Calculated results with some random noise added

Crystal & Symmetry & System & Method & Remark & Result \\
\hline
monoclinic ZrO2 & P21/c & Mg on Zr's site next to a vacancy of O & approximate DFT-HSE06 & - & (1−/2−) defect level above the top of the valence band 4.5 eV \\
m-HfO₂ & - & Zr(Hf)-La(Hf) pair & approximate DFT-HSE06 & the host may rearrange around La_Hf(+2) & E_bind ((La(Hf)-Zr(Hf))²⁺ formed from La(Hf)²⁺ + Zr(Hf)⁰, positive = bound) 0.03 eV \\
hexagonal BN & - & N(B)-Al(B) pair & approximate DFT-HSE06 & some electrons of Al_B–N_B(-2) may be the host's own; the host may rearrange around Al_B–N_B(-2) & (0/2−) defect level above the top of the valence band 4.68 eV \\
monoclinic Ga₂O₃ & - & Hf(Ga)-Be(Ga) pair & approximate DFT-HSE06 & - & E_bind (neutral defects, positive = bound) 3.7 eV \\
hexagonal La₂O₃ & - & V(La)-Hf(La) pair & approximate DFT-HSE06 & Hf_La–v_La(-4) may not be converged & E_bind ((Hf(La)-V(La))⁴⁻ formed from Hf(La)¹⁻ + V(La)³⁻, positive = bound) 0.3 eV \\
4H-SiC & - & Fᵢ-Fᵢ pair & approximate DFT-HSE06 & the host may rearrange around F_i–F_i(+2) & (2+/0) defect level above the top of the valence band 0.99 eV \\
alpha-Al2O3 & R-3c & N on O's site next to Zn on Al's site & approximate DFT-HSE06 & - & E_bind ((N(O)-Zn(Al))²⁻ formed from N(O)¹⁻ + Zn(Al)¹⁻, positive = bound) -0.64 eV \\
diamond cubic Si & Fd-3m & Au on Si's site next to interstitial Fe & approximate DFT-HSE06 & - & E_bind ((Au(Si)-Feᵢ)⁰ formed from Au(Si)¹⁻ + Feᵢ¹⁺, positive = bound) 0.96 eV \\
wurtzite AlN & P63mc & Sc on Al's site next to Zr on Al's site & approximate DFT-HSE06 & - & E_bind ((Sc(Al)-Zr(Al))¹⁻ formed from Sc(Al)⁰ + Zr(Al)¹⁻, positive = bound) 1 eV \\
zinc-blende ZnSe & F-43m & Cl on Se's site next to interstitial H & approximate DFT-HSE06 & - & E_bind ((Cl(Se)-Hᵢ)⁰ formed from Cl(Se)¹⁺ + Hᵢ¹⁻, positive = bound) 1.32 eV \\
zinc-blende Si₀.₅Ge₀.₅ & - & V(Si)-B(Ge) pair, atomically ordered alloy & approximate DFT-HSE06 & - & E_bind ((B(Ge)-V(Si))¹⁻ formed from B(Ge)¹⁻ + V(Si)⁰, positive = bound) 0.28 eV \\
monoclinic ordered Hf₀.₅Zr₀.₅O₂ & Pc & V(Hf)-F(O) pair, atomically ordered alloy & approximate DFT-HSE06 & F_O–v_Hf(+1) can rearrange into a lower defect; the host may rearrange around F_O–v_Hf(+1); F_O–v_Hf can rearrange into a lower defect; v_Hf(0) can rearrange into a lower defect; the host may rearrange around v_Hf(0); v_Hf can rearrange into a lower defect & E_bind ((F(O)-V(Hf))¹⁺ formed from F(O)¹⁺ + V(Hf)⁰, positive = bound) 0.72 eV \\
c-BAs & - & V(B)-Si(As) pair & approximate DFT-HSE06 & - & E_bind ((Si(As)-V(B))¹⁻ formed from Si(As)¹⁻ + V(B)⁰, positive = bound) 0.61 eV \\
bixbyite Y₂O₃ & - & diffusion of interstitial phosphorus, singly negative & approximate DFT-r2SCAN & - & migration barrier for 3D diffusion 1.01 eV \\
alpha-Ge & - & Oᵢ-Bi(Ge) pair & approximate DFT-HSE06 & - & E_bind (Fermi level in the middle of the gap, positive = bound) 0.03 eV \\
monoclinic InGaZnO₄ & P2/m & Sn(In)-Sn(Ga) pair, atomically ordered alloy & approximate DFT-HSE06 & - & E_bind (neutral defects, positive = bound) -0.06 eV \\
CuAu-I ordered InGaAs2 & P-4m2 & Be on Ga's site next to a vacancy of Ga, an ordered alloy & approximate DFT-HSE06 & Be_Ga–v_Ga(-1) can rearrange into a lower defect; Be_Ga–v_Ga can rearrange into a lower defect & (1−/2−) defect level below the bottom of the conduction band 0.63 eV \\
wurtzite ZnO & - & zinc-vacancy-assisted migration of zinc-site nickel, doubly negative, unpaired electrons: 2 & approximate DFT-r2SCAN & - & E_mig within the (0 0 1) plane 0.98 eV \\
wurtzite GaN & P63mc & C on N's site next to Zn on Ga's site & approximate DFT-HSE06 & - & E_bind ((C(N)-Zn(Ga))¹⁻ formed from C(N)⁰ + Zn(Ga)¹⁻, positive = bound) 0.35 eV \\
α-SnO & - & V(Sn)-V(Sn) pair & approximate DFT-HSE06 & the host may rearrange around v_Sn–v_Sn(-2) & E_bind (neutral defects, positive = bound) 0.17 eV \\
anatase TiO2 & I41/amd & Al on Ti's site next to Y on Ti's site & approximate DFT-HSE06 & the host may rearrange around Al_Ti–Y_Ti(+1); a lower state of Al_Ti–Y_Ti(+1) may be missing & (1+/0) defect level above the top of the valence band 1.04 eV \\
sinoite (Si₂N₂O) & - & N(O)-B(Si) pair & approximate DFT-HSE06 & - & E_bind ((B(Si)-N(O))¹⁺ formed from B(Si)⁰ + N(O)¹⁺, positive = bound) 2.02 eV \\
α-quartz SiO₂ & - & diffusion of interstitial lithium, singly positive & approximate DFT-HSE06 & - & migration barrier Em in the [0 0 1] direction 0.26 eV \\
wurtzite BeO & - & oxygen-vacancy-assisted migration of oxygen-site nitrogen, singly positive & approximate DFT-r2SCAN & - & E_mig within the (0 0 1) plane 2.3 eV \\
cubic InP & F4̄3m & V(In)-Zn(In) pair & approximate DFT-HSE06 & Zn_In–v_In can rearrange into a lower defect; v_In can rearrange into a lower defect & E_bind ((Zn(In)-V(In))³⁻ formed from Zn(In)¹⁻ + V(In)²⁻, positive = bound) -0.5 eV \\
rhombohedral LaAlO3 & R-3c & Hf on Al's site next to N on O's site & approximate DFT-HSE06 & Hf_Al–N_O(+4) has rearranged away from the named sites; Hf_Al–N_O(+4) may not be converged & (4+/2+) defect level above the top of the valence band 1.31 eV \\
zinc-blende GaAs & F4̄3m & V(As)-Si(Ga) pair & approximate DFT-HSE06 & Si_Ga–v_As(-1) can rearrange into a lower defect; Si_Ga–v_As can rearrange into a lower defect; v_As can rearrange into a lower defect & E_bind ((Si(Ga)-V(As))¹⁻ formed from Si(Ga)¹⁺ + V(As)¹⁻ + e⁻, positive = bound) 0.45 eV \\
β-Si₃N₄ & P6₃/m & Oᵢ-V(Si) pair & approximate DFT-HSE06 & v_Si–O_i(-2) can rearrange into a lower defect; v_Si–O_i can rearrange into a lower defect & (2−/3−) defect level below the bottom of the conduction band 2.13 eV \\
YF3 & Pnma & Ru migration by the interstitial mechanism, orthorhombic, charge +1, unpaired electrons: 1 & approximate DFT-HSE06 & - & migration barrier Em in the [0 1 0] direction 1.44 eV \\
hcp Ti & - & titanium-vacancy-assisted migration of titanium-site rhenium & approximate DFT-r2SCAN & - & E_mig within the (0 0 1) plane 0.91 eV \\
2H-MoS₂ & - & V(S)-V(S) pair & approximate DFT-HSE06 & v_S–v_S(-3) has its parts in two layers & (1−/3−) defect level above the top of the valence band 1.25 eV \\
diamond-cubic C & - & diffusion of interstitial beryllium, doubly positive & approximate DFT-HSE06 & - & migration barrier for 3D diffusion 1.39 eV \\